ML estimates for materials that may not exist:

With ML-HSE06 with spin–orbit coupling, we obtain for MgSe0.125Te0.875/Cd0.8125Mg0.1875Te on CdTe(001) (remark: this method failed a lab check) an electron barrier from MgSe0.125Te0.875 into Cd0.8125Mg0.1875Te of -0.7 eV.
Calculations on amorphous Si81La14Al5 oxynitride with 77% N with ML-r2SCAN with HSE06's shift (remark: a learned potential made the glass; this method failed a lab check) yield an estimated Tauc gap of 4.5 eV.
With ML-DFT-r2SCAN, we obtain for orthorhombic YNiGe (Pnma) an electron-phonon resistivity at 300 K of 41 uOhm cm.
With ML-HSE06 on a learned potential's paths, we obtain for Cd hopping between interstitial positions in cubic Cd8S7O (F-43m) (ion charge: 2, path: the easiest) a migration energy barrier of 0.6 eV.
Calculations on Te-S-Ge glass (25 at.% S and 11 at.% Ge, balance Te) with ML-r2SCAN+rVV10 (remark: a learned potential made the glass) yield a Young's modulus of 18 GPa.
With ML-r2SCAN, quasi-harmonic to first order, we obtain for Th7TiZn5Ru3Au4 (P4mm) a direction-averaged linear expansion coefficient αL(300 K) computed with the r2SCAN functional of 11 10⁻⁶/K.
With ML-r2SCAN with HSE06's shift, we obtain for titanium silicon lanthanum oxide glass (Si/(Ti+Si+La) = 0.26, La/(Ti+Si+La) = 0.21) (remark: a learned potential made the glass; this method failed a lab check) an estimated Tauc gap of 4.3 eV.
Calculations on monoclinic TbSnO3Cl (C2/m) with ML-DFT-HSE06 yield a static dielectric constant ε0 of 11.
Calculations on In2AsP(001) contacted by ScGe with ML-r2SCAN with HSE06 band edges (remark: this method failed a lab check) yield an n-type barrier height of -0.2 eV.
With ML-DFT-r2SCAN, we obtain for a (112) slab of tetragonal TbTi2Ge4 (I4/mmm) a vacuum work function of 4.1 eV.
Calculations on tetragonal Sc10Zn2ReRh6 (I-42d) with ML-DFT-r2SCAN yield a rigidity modulus of 45 GPa.
Calculations on monoclinic Mn7GaFe7As8Ru8C (Cm) with ML-DFT-r2SCAN yield an estimated band gap Eg of 0.0 eV.
Calculations on a (0001) slab of trigonal Ag4Pd2Rh (P-3) with ML-RPBE yield a ΔE_H (RPBE) of 0.0 eV.
Calculations on a (100) slab of orthorhombic Cu6Si3Ni4Pt2 (Immm) with ML-DFT-r2SCAN yield a vacuum work function of 4.9 eV.
Calculations on CdS(0001) contacted by ErGa3 with ML-r2SCAN with HSE06 band edges (remark: this method failed a lab check; 4f levels left out) yield an n-type barrier height of -0.4 eV.
Calculations on SrRuO3(010) on top of SrSi6N8(100) with ML-r2SCAN+rVV10 (remark: this method failed a lab check) yield an interfacial work of separation of 3.2 J m-2.